Estimated by a model fitted to DFT

| Compound | Method | Remark | Work of separation [J/m²] |
|---|---|---|---|
| PtS(101)/TaON(100) | surrogate r²SCAN+rVV10 | - | 0.8 |
| Fdd2 PdF4(010) on Pm-3m SrTiO3(100) | surrogate r²SCAN+rVV10 | - | 1.88 |
| PdCu3(111)/Ta2N(0001) | surrogate r²SCAN+rVV10 | - | 4.61 |
| I41/amd Mo2N(101) on Pm-3m BaSnO3(110) | surrogate r²SCAN+rVV10 | this method failed a lab check: work of separation | 2.94 |